Machine-learning estimates, not calculations

formula & functional & remark & work of separation per unit area [J/m^2] \\
\hline
Pm-3m FeNi3(110) on Pnma LaYO3(100) & ML-estimated r²SCAN+rVV10 & this method failed a lab check: work of separation & 2.17 \\
Cu3NbS4(100) (P-43m) on a Bi2GeO5(100) (Cmc21) substrate & ML-estimated r²SCAN+rVV10 & - & 0.63 \\